Properties predicted by machine learning.

ML-HSE06 with spin–orbit coupling run on In0.1875Ga0.8125As/In0.25Al0.625Ga0.125As0.75P0.25 on Si0.0625Ge0.9375(001) (remark: this method failed a lab check) finished: hole barrier from the first layer into the second = 0.46 eV
ML-HSE06 with spin–orbit coupling run on interface of CdS with Al0.4375Ga0.5625As0.625Sb0.375, (001) orientation, at the in-plane lattice constant of Zn0.6875Mg0.3125Se (remark: this method failed a lab check) finished: hole barrier from the first layer into the second = -1.68 eV